Surrogate-model predictions

Compound & Theory & Ideal work of separation (W$_{sep}$) [J m⁻²] \\
\hline
P63mc BeO(11-20) on P63/mmc MnTe(10-10) & surrogate r2SCAN+rVV10 & 0.23 \\